Surrogate-model predictions

formula; theory; remark; result
P4/mbm Nb3B2(100) on P63/mmc Mg(0001); ML-estimated r²SCAN+rVV10; -; work per unit area to separate the interface into two free surfaces 2.35 J/m^2
hexagonal Re(0001) on hexagonal Hf(101̄0); ML-estimated r²SCAN+rVV10; -; work per unit area to separate the interface into two free surfaces 4.74 J/m^2
cubic Ti₂C(111) on cubic YH₂(111); ML-estimated r²SCAN+rVV10; -; work per unit area to separate the interface into two free surfaces 2.68 J/m^2
fcc Cu(111) on C-type Lu₂Si₂O₇(110); ML-estimated r²SCAN+rVV10; this method failed a lab check: work of separation; work per unit area to separate the interface into two free surfaces 0.87 J/m^2
P4/mmm MnAl(201) on P4/mmm NbIr(100); ML-estimated r²SCAN+rVV10; -; work per unit area to separate the interface into two free surfaces 4.56 J/m^2
hexagonal MoP(0001) on D03 Fe₃Si(110); ML-estimated r²SCAN+rVV10; -; work per unit area to separate the interface into two free surfaces 5.08 J/m^2
P213 PdGa(100) on Pm-3n V3Ge(110); ML-estimated r²SCAN+rVV10; -; work per unit area to separate the interface into two free surfaces 3.66 J/m^2
rhombohedral Bi₃Se₄(0001) on cubic PdCu₃(111); ML-estimated r²SCAN+rVV10; -; work per unit area to separate the interface into two free surfaces 1.63 J/m^2
orthorhombic PdSi(101) on cubic Ge(111); ML-estimated r²SCAN+rVV10; this method failed a lab check: work of separation; work per unit area to separate the interface into two free surfaces 1.91 J/m^2
hexagonal NbSi₂(0001) on cubic SrPd₂(111); ML-estimated r²SCAN+rVV10; -; work per unit area to separate the interface into two free surfaces 2.41 J/m^2
P6/mmm SrPd5(10-10) on Pmmn Cu3Sn(021); ML-estimated r²SCAN+rVV10; -; work per unit area to separate the interface into two free surfaces 3.12 J/m^2
pyrochlore Bi₂Ru₂O₇(111) on trigonal ZrTe₂(0001); ML-estimated r²SCAN+rVV10; -; work per unit area to separate the interface into two free surfaces 0.44 J/m^2
face-centered cubic Rh(111) on tetragonal CaMoO₄(101); ML-estimated r²SCAN+rVV10; this method failed a lab check: work of separation; work per unit area to separate the interface into two free surfaces 0.89 J/m^2
P63/mmc ZrNi3(0001) on Fm-3m Co(110); ML-estimated r²SCAN+rVV10; -; work per unit area to separate the interface into two free surfaces 3.97 J/m^2
Cmcm ScGe(001) on Fm-3m CaF2(111); ML-estimated r²SCAN+rVV10; this method failed a lab check: work of separation; work per unit area to separate the interface into two free surfaces 0.74 J/m^2
Pm-3m Ba3SnO(100) on Amm2 BaTiO3(010); ML-estimated r²SCAN+rVV10; this method failed a lab check: work of separation; work per unit area to separate the interface into two free surfaces 1.24 J/m^2
tetragonal Ta₂Se(001) on anti-ThCr2Si2-type La₂BiO₂(103); ML-estimated r²SCAN+rVV10; -; work per unit area to separate the interface into two free surfaces 0.65 J/m^2
P6/mmm YSi2(10-10) on P63/mmc Ti(10-11); ML-estimated r²SCAN+rVV10; -; work per unit area to separate the interface into two free surfaces 3.98 J/m^2
hexagonal MoSe₂(0001) on tetragonal BaMoO₄(101); ML-estimated r²SCAN+rVV10; -; work per unit area to separate the interface into two free surfaces 0.3 J/m^2
L12 Ni₃Si(110) on orthorhombic LaYO₃(100); ML-estimated r²SCAN+rVV10; this method failed a lab check: work of separation; work per unit area to separate the interface into two free surfaces 2.2 J/m^2
rock-salt ThGe(100) on cubic Xe(111); ML-estimated r²SCAN+rVV10; this method failed a lab check: work of separation; work per unit area to separate the interface into two free surfaces 0.16 J/m^2
cubic LaRu₂(100) on tetragonal BaSe₃(001); ML-estimated r²SCAN+rVV10; this method failed a lab check: work of separation; work per unit area to separate the interface into two free surfaces 2.7 J/m^2
Cu3Au-type NbIr₃(100) on inverse perovskite Ti₃InN(110); ML-estimated r²SCAN+rVV10; -; work per unit area to separate the interface into two free surfaces 5.78 J/m^2
orthorhombic Cu₂SnTe₃(101) on orthorhombic Cu₂GeTe₃(101); ML-estimated r²SCAN+rVV10; -; work per unit area to separate the interface into two free surfaces 0.81 J/m^2
rhombohedral CuAlO₂(011̄2) on body-centered cubic Ag₃PO₄(110); ML-estimated r²SCAN+rVV10; -; work per unit area to separate the interface into two free surfaces 1.08 J/m^2
W5Si3-type V₅Si₃(101) on cubic NiMnSb(110); ML-estimated r²SCAN+rVV10; -; work per unit area to separate the interface into two free surfaces 3.14 J/m^2
hexagonal TaB₂(101̄1) on hexagonal Hf(101̄0); ML-estimated r²SCAN+rVV10; -; work per unit area to separate the interface into two free surfaces 4.01 J/m^2
Co(0001)–Nb₂C(0001) interface; ML-estimated r²SCAN+rVV10; this method has passed no lab check, and failed one on pairs that react; reversible work per unit area to separate the interface into two free surfaces 5.18 J/m^2
Fm-3m Al(110) on Fm-3m HoS(100); ML-estimated r²SCAN+rVV10; -; work per unit area to separate the interface into two free surfaces 1.24 J/m^2
TiAl3-type NbGa₃(001) on rhombohedral InF₃(101̄4); ML-estimated r²SCAN+rVV10; this method failed a lab check: work of separation; work per unit area to separate the interface into two free surfaces 1.66 J/m^2
cubic KMnF₃(100) on orthorhombic CaCl₂(010); ML-estimated r²SCAN+rVV10; -; work per unit area to separate the interface into two free surfaces 0.64 J/m^2
cubic CoSi(100) on rhombohedral Bi₄Se₃(0001); ML-estimated r²SCAN+rVV10; -; work per unit area to separate the interface into two free surfaces 0.92 J/m^2